Calculated results with some random noise added

Crystal, Space group, System, Method, Remark, Result
α-quartz SiO2, -, Mg_Si-N_O complex, approximate HSE06, Mg_Si–N_O can rearrange into a lower defect, pair binding energy for a Fermi level at mid-gap 0.55 eV
zinc-blende InP, F-43m, P_In-P_In complex, approximate HSE06, -, fixed-charge binding energy (q = 0) 0.75 eV